- β-In0.5Al1.5O3/β-Ga1.5Al0.5O3 heterojunction (substrate: β-AlGaO3(−201)): an ML model of a dielectric-dependent hybrid + spin-orbit coupling (remark: this method failed a lab check) electron barrier from the first layer into the second -0.56 eV
- CaF2 (Fm-3m), Ca migration by the interstitial mechanism, charge: 2, path: the easiest: ML-r2SCAN on a learned potential's paths migration barrier 1.97 eV
- V3Te5 (C2/m): ML-r2SCAN+rVV10 estimated band gap 0.00 eV
- FeGa2Hf3 (P4/mmm): ML-r2SCAN plasma frequency 3.39 eV